Crystal & Functional & Result \\
\hline
Ge/In₀.₂₅Al₀.₇₅As₀.₂₅P₀.₇₅ heterojunction, pseudomorphic on Si₀.₂₅Ge₀.₇₅(001) & ML-HSE06 + spin-orbit coupling & predicted band gap of In₀.₂₅Al₀.₇₅As₀.₂₅P₀.₇₅ 1.97 eV \\
AlSb₀.₁₂₅As₀.₈₇₅/AlP₀.₈₇₅As₀.₁₂₅ heterojunction, pseudomorphic on GaAs₀.₅₆₂₅P₀.₄₃₇₅(001) & ML-HSE06 + spin-orbit coupling & predicted band gap of AlAs₀.₁₂₅P₀.₈₇₅ 2.03 eV \\
ZnSe0.375Te0.625/InP on InP(001) & ML-HSE06 + spin-orbit coupling & predicted band gap of InP 1.38 eV \\
GaP₀.₆₈₇₅As₀.₃₁₂₅/GaP heterojunction, pseudomorphic on InP(110) & ML-HSE06 + spin-orbit coupling & predicted band gap of GaP 0.77 eV \\